Cu5 Ni1 [Cmmm, #65]
functional: ML-r2SCAN
unsigned degree of spin polarisation at EF: 6.0 %

DyCo4Zn [P-6m2]
functional: ML-r2SCAN
remark: 4f moments left out
unsigned degree of spin polarisation at EF: 55.4 %